Surrogate-model predictions

| formula | theory | remark | ideal work of separation [J/m2] |
|---|---|---|---|
| tetragonal Pt2Si(100) on a hexagonal Dy(0001) substrate | surrogate r2SCAN+rVV10 | - | 4.15 |
| P63/mcm Hf5Si3(10-10) on Im-3m K(110) | surrogate r2SCAN+rVV10 | - | 0.99 |
| Na(110) on AlF3(10−10) | surrogate r2SCAN+rVV10 | this method failed a lab check: a work of adhesion's change between two substrates | 0.84 |
| tetragonal PdHg(101) on a β-Co(110) substrate | surrogate r2SCAN+rVV10 | - | 2.73 |
| 6H SiC(0001)B on a monoclinic MnPS3(001) substrate | surrogate r2SCAN+rVV10 | - | 0.76 |
| cubic ZrN(100) on a hexagonal Tb(0001) substrate | surrogate r2SCAN+rVV10 | - | 2.21 |
| cubic antiperovskite Na3OCl(100) on a cubic ScAuSn(110) substrate | surrogate r2SCAN+rVV10 | - | 1.55 |
| 1T-PtTe2(0001) on a tetragonal Ta5Ge3(110) substrate | surrogate r2SCAN+rVV10 | - | 1.91 |
| P63/mmc Cd(10-11) on R-3c Zr3O(10-11) | surrogate r2SCAN+rVV10 | - | 2.46 |
| Li(110) on LaGaO3(100) (orthorhombic perovskite structure) | surrogate r2SCAN+rVV10 | this method failed a lab check: a work of adhesion's change between two substrates | 1.89 |
| fluorite-type DyH2(111) on a SnSe(100) [Pnma] substrate | surrogate r2SCAN+rVV10 | this method failed a lab check: work of separation | 0.81 |
| Fm-3m LiF(100) on P4mm PbTiO3(100) | surrogate r2SCAN+rVV10 | - | 1.31 |
| hexagonal Ti(0001) on a tetragonal Fe2B(001) substrate | surrogate r2SCAN+rVV10 | - | 5.48 |
| Pm-3m BaNbO3(110) on P4/mmm CuAu(001) | surrogate r2SCAN+rVV10 | - | 1.62 |
| cubic LuMg(110) on a columbite-type CaNb2O6(100) substrate | surrogate r2SCAN+rVV10 | this method failed a lab check: work of separation | 1.5 |
| P-421c Pd4Se(100) on Fm-3m YN(100) | surrogate r2SCAN+rVV10 | this method failed a lab check: work of separation | 2.33 |